Machine-learning estimates, not calculations

Compound	Functional	Remark	Work of separation W_sep [J/m2]
tungsten carbide (11-20) on a strontium metaantimonate (10-11) substrate	ML-r2SCAN+rVV10	this method failed a lab check: work of separation	2.75
Ti-terminated Mn5Si3-structured pentatitanium trisilicide (10−11) with a cerium (001) overlayer	ML-r2SCAN+rVV10	this method has passed no lab check, and failed one on pairs that react	2.91
BaO-terminated cubic perovskite-structured barium stannate (001) with an yttrium (0001) overlayer	ML-r2SCAN+rVV10	this method failed a lab check: a work of adhesion's change between two substrates	1.32
P63/mmc Ti(0001) on Fm-3m Rb2S(111)	ML-r2SCAN+rVV10	this method failed a lab check: work of separation	0.69
lithium (100) on a CaGeN2 (001) substrate	ML-r2SCAN+rVV10	this method failed a lab check: work of separation	1.96
ScAlN2 (110) [wurtzite (10-10)] on a rhombohedral barium titanate (11-20) substrate	ML-r2SCAN+rVV10	-	1.53
ZrPtGe (101) on a terbium arsenide (100) substrate	ML-r2SCAN+rVV10	-	1.84
P42/mnm RuO2(100) on I41/a HfGeO4(112)	ML-r2SCAN+rVV10	this method failed a lab check: work of separation	1.85